Machine-learned estimates follow: all values approximate what the named method would give, and none is a calculation or measurement. Some random noise has been added.

The predicted complex binding energy (positive if bound) for neutral pair from neutral constituents for Ag_{Ti}-Sc_{Ti} in anatase O₂Ti, using estimated HSE06, is 0.0 eV.
Result for tin on the Ge sublattice located at the Ge(100)/Zn (hcp) boundary (remark: an idealized interface), estimated r²SCAN level, interfacial segregation energy (energy at the preferred interface site, taking the semiconductor interior as zero): about -0.7 eV.
For a system consisting of an interstitial nickel atom bound to a vacancy with one Sn on neighbouring lattice sites in diamond-cubic Ge (Fd-3m), the estimated HSE06 interstitial binding energy (relative to the existing neutral cluster and a distant neutral interstitial, positive if bound) is 3.0 eV.
Note on Pd on Si's site next to Y on Si's site in zinc-blende SiGe (F-43m, an ordered alloy): complex binding energy for neutral defects (isolated defects minus complex) with estimated HSE06 is about 1.1 eV.
Next is N-terminated TaN(10$\bar{1}$2) (tungsten carbide structure) covered first with chromium at an areal density of 13.6 nm^-2 and then with Cu(111) (remark: not checked against measurements), where estimated r²SCAN puts the interfacial work of separation at 3.5 J/m².
Within the estimated r²SCAN approximation, the segregation energy (final minus initial energy as the dopant leaves the semiconductor interior for the best interface site) for the gallium-on-Si substitution at the SiO$_2$/Si(100) interface (remark: an idealized interface; a learned potential made the glass) takes the value -0.3 eV.
The best-site segregation energy that estimated r²SCAN assigns to an interstitial aluminum atom located at the Si(100)/Ti$_2$In$_5$ (relaxed from COD 7222709) boundary (remark: an idealized interface) is about -2.9 eV.
With estimated HSE06, the binding energy (> 0 is attractive) for neutral defects for a complex of O replacing As and Na at an interstitial site (O_As–Na_i) in GaAs is about 1.00 eV.
In estimated HSE06, the complex binding energy for neutral pair from neutral constituents (positive means attraction) associated with an interstitial Ta atom paired with S at a substitutional site in α-germanium is 2.2 eV.
